Surrogate-model predictions (not first-principles results)

Compound	Space group	Functional	in-plane (ab) electron effective mass [m_e]
PaW₂O₆	P3̄m1	ML-r2SCAN+U	4.7
BiBaCsCl₆	P3̄1c	ML-r2SCAN+rVV10	1.93
rhombohedral LiTi₂P₃O₁₂	-	ML-r2SCAN	13.3
TiNb(VO4)3	R3c	ML-r2SCAN	1.55
YSrRbI₆	P3̄1c	ML-r2SCAN+rVV10	4.2
Co₂Na₅Se₄Br	I4mm	ML-r2SCAN	7.4
RaSrAsCl	R-3m	ML-r2SCAN+rVV10	0.46
Sr3Ca2O5	P63/mmc	ML-r2SCAN	0.72